crystal, space group, case, theory, remark, result
triclinic Cr1 O8 P2 Ra1 Zn1 (-111) surface, "P-1, No. 2", from the bulk band edges, ML-HSE06 hybrid DFT, -, ionization energy 5.28 eV
Mn5RePd2O11, P-1, -, ML-r2SCAN meta-GGA, -, hole effective mass 2.95 m_0
orthorhombic F2 K1 Nb1 O2, "Pbcm, No. 57", -, ML-r2SCANh, -, electronic dielectric constant 2.94
cubic Ni2 O4 Ti1 (110) surface, "Fd-3m, No. 227", from the bulk band edges, ML-r2SCAN+U, -, ionization energy 6.64 eV
hexagonal Ni, "P6_3/mmc, No. 194", W at infinite dilution, ML-r2SCAN meta-GGA, -, solution energy relative to the elemental solute -0.06 eV
monoclinic Cu3 O14 P4 Zn1, "P2_1/c, No. 14", "point defect Vac_O^{0}, oxygen chemical potential at its upper limit", ML-r2SCAN meta-GGA, -, E_form 3.72 eV
amorphous GaAsSe (atomic ratio Ga:As:Se = 4:16:80), -, -, ML-r2SCAN+D3, a learned potential made the glass, formation energy -0.01 eV per atom
"interface of β-Ga2O3 with β-Al0.25In0.5Ga1.25O3, (010) orientation, at the in-plane lattice constant of β-Al1.25Ga0.75O3", -, -, an ML model of a dielectric-dependent hybrid+SOC, this method failed a lab check, band offset CBM(second layer) − CBM(first layer) -0.40 eV
"amorphous Zr–B–O–N (37 at.% Zr, 3.2 at.% B, 21.5 at.% O and 38.2 at.% N)", -, -, ML-r2SCAN+rVV10, a learned potential made the glass, material density 5.43 g cm⁻³
monoclinic O2 Sc8 Zn3 (110) surface, "C2/m, No. 12", -, ML-DFT-LDA, -, work function Φ 3.47 eV
tetragonal Be1 S2 Zn1, "P-4m2, No. 115", -, ML-r2SCAN meta-GGA, -, ε_∞ (r2SCAN) 5.21
orthorhombic O3 Sb2, "Pnma, No. 62", calculated at 300 K, ML-r2SCAN+rVV10, -, isotopically pure lattice thermal conductivity 2.05 W/(m·K)